{"formula": "(001) orthorhombic Y3SnTe2 surface", "sg": "Immm", "xc": "ML-r²SCAN+rVV10", "WF [eV]": 3.08}
{"formula": "(0001) hexagonal Ga4Au3TlC2 surface", "sg": "P-6m2", "xc": "ML-RPBE", "adsorption energy of OH calculated with the RPBE functional [eV]": 0.80}
{"formula": "amorphous Si-Ti-O-N (cation ratio Si:Ti = 86:14, N/(N+O) = 0.73)", "xc": "ML-r²SCAN+rVV10", "remark": "a learned potential made the glass", "dens. [g cm⁻³]": 3.05}
{"formula": "R-3 CaPdF6(11-20) deposited on P63/mmc MoTe2(0001)", "xc": "ML-r²SCAN+rVV10", "remark": "this method failed a lab check", "interfacial work of separation [J m-2]": 0.40}